Q: What does an ML model of a dielectric-dependent hybrid + spin-orbit coupling give for the β-AlGaO3/β-Ga1.25Al0.75O3 interface, coherently strained to (010)-oriented β-In0.25Ga1.75O3 (remark: this method failed a lab check)?
A: The VBO (β-AlGaO3 relative to β-Al0.75Ga1.25O3) is -0.03 eV.

Task: estimate the ML-r2SCAN result for Ti19Nb2Fe12Pd15 in No. 8.
Answer: formation energy from the elements -0.37 eV atom⁻¹

Task: estimate the ML-r²SCAN+rVV10 result for the (310) surface of Ta3Ge in P42/n.
Answer: work function φ 4.07 eV

Q: What does ML-r²SCAN+rVV10 give for Rh(001) bonded to β-gallia-structured Al2O3(100) (remark: this method failed a lab check)?
A: The work of separation (WoS) is 0.90 J m-2.

Q: What does ML-r2SCAN give for SiO2/HfO2 (amorphous, oxide dipole layer with Ti/Te = 75/25) (remark: a learned potential made the glass; this method failed a lab check; the HfO2 is largely crystalline)?
A: The Vt shift is -0.370 V.

Q: What does ML-r²SCAN+U give for Al2Mo4O9 in P-3c1?
A: The electron effective mass is 3.9 m_0.

Q: What does ML-BEEF-vdW, on RPBE's structures give for the (112) face of WFe2Pt in No. 119?
A: The BEEF-vdW-computed energy of adsorption for CO is -1.83 eV.

Q: What does ML-r2SCAN give for the AlGaN2(10-10)/TaRu interface?
A: The interfacial energy γ is 1.02 J m-2.